Rough figures, taken from calculations and perturbed at random.

The approximate DFT-r2SCAN number for the binding energy (energy released on pairing) for N_O²⁺ + Zr_La⁺ -> (N_O–Zr_La)³⁺ of Zr_La-N_O in hexagonal La₂O₃ (P3̄m1) (remark: the host may rearrange around N_O(+2)) is 1.09 eV.
Approximate DFT-HSE06 2D migration barrier in the (0 0 1) plane for V_O-mediated F_O diffusion in ZrO₂ (P4₂/nmc, tetragonal, q=+3) (remark: The guest and the vacancy have formal charges of one sign, so they may repel, and be kept together only by the definition): about 0.30 eV.
Note that the approximate DFT-r2SCAN unrelaxed interfacial separation energy per unit area for crystalline Hf₃MoC₄ on an a-ZrO₂ substrate, with 7 O/nm² at the interface (remark: a learned potential made the glass) is 2.8 J m-2.
The approximate DFT-HSE06 value of the binding energy (energy released on pairing) for neutral pair from neutral constituents for Si_Ga-Hf_Ga in β-Ga₂O₃ is about -0.3 eV.
System: N replacing As or P at the interface of In₀.₅Al₀.₅As grown on InP(001) (2D concentration of 1.43×10¹⁴ atoms per cm²); functional: approximate DFT-r2SCAN; change in band lineup (In₀.₅Al₀.₅As minus InP): 0.0 eV.
Result for Cl as an interstitial at the interface of Al0.25Ga0.75N on GaN(0001) (2.85×10¹⁴ per cm²) (remark: a nearly equal site gives another shift), approximate DFT-r2SCAN level, segregation energy E_seg from the GaN interior: -0.12 eV.
Within approximate DFT-r2SCAN, the upper-bound estimate of the three-dimensional migration energy barrier for diffusion of interstitial Li in La₂O₃ (P3̄m1, hexagonal, q=+1) (remark: The lowest form's or the saddle's largest moves, in the smaller cell and then in HSE06, add up to over 0.8 Å, so HSE06's value is less sure) comes to about 1.0 eV.
The approximate DFT-HSE06 result for the binding energy (energy released on pairing) for neutral pair from neutral constituents of S_Si-B_Si in diamond cubic Si is 1.5 eV.
Going by approximate DFT-HSE06, the metastable (3+/2+) charge transition level below the CBM for S_O-In_Ga in beta-Ga₂O₃ (C2/m) should be about 3.8 eV.
Property: unrelaxed interfacial separation energy per unit area; system: crystalline NbAlN₂ on an a-ZrO₂ substrate, with 2 O/nm² at the interface (remark: a learned potential made the glass); approximate DFT-r2SCAN value: 4.09 J m-2.
Method: approximate DFT-r2SCAN; property: three-dimensional migration energy; structure: diffusion of interstitial Ru in GaAs (F4̄3m, zinc-blende, q=+2) (remark: At the highest saddle the closed shell isn't the lowest electronic state; If the spin changes on the way, to 2 unpaired electrons, the barrier in r2SCAN in the smaller cell could be as low as 1.29 eV; If the spin changes on the way, to 4 unpaired electrons, the barrier in r2SCAN in the smaller cell could be as low as 1.36 eV); value: 1.64 eV.
The valence band offset (AlSb relative to Al₀.₅Ga₀.₅Sb) obtained with approximate HSE06 + SOC for AlSb/Al0.5Ga0.5Sb on InAs(110) is -0.40 eV.
The approximate DFT-HSE06 number for the metastable (+/0) charge transition level above the VBM of Si on Ga's site next to Te on As's site in zinc-blende GaAs (F-43m) is about 1.4 eV.
For the ZnSe/ZnSe₁₋ₓTeₓ (x = 0.25) interface, strained to GaAs (001), the conduction band offset (ZnSe₀.₇₅Te₀.₂₅ relative to ZnSe) expected from approximate HSE06 + SOC is 0.3 eV.
Method: approximate DFT-r2SCAN; property: (0/−) charge transition level above the VBM; structure: Mn_Ga-Mg_Ga in hexagonal GaN; value: 1.28 eV.
Estimated binding energy (energy released on pairing) for Cl_S⁰ + F_S⁻ -> (Cl_S–F_S)⁻ for F_S-Cl_S in 2H-MoS₂ (approximate DFT-r2SCAN): 0.03 eV.
